crystal  symmetry  theory  interband part of Im ε(ω) at a photon energy of 3 eV
La₃Ni₇Ag₂  R3̄m  ML-r2SCAN  16
HfFe2Ni  P4/mmm  ML-r2SCAN  18